Machine-learning estimates, not calculations

surrogate r2SCAN gives Re migration by the interstitial mechanism in HfSiO4 (I41/amd) (zircon-type, charge +3) a migration barrier of 1.25 eV. ML-estimated r2SCAN gives Cl migration by the vacancy mechanism in SiC (P63mc) (4H, on C's site, paired with a vacancy of C, charge -1) a migration barrier of 3.97 eV. ML-estimated r2SCAN gives Co migration by the interstitial mechanism in ZrO2 (P21/c) (monoclinic, charge +3) a migration barrier of 3.45 eV. ML-predicted r2SCAN predicts that Si diffusing interstitially in HfO2 (P2_1/c, monoclinic) (monoclinic, q=-2) has a migration barrier of 1.93 eV.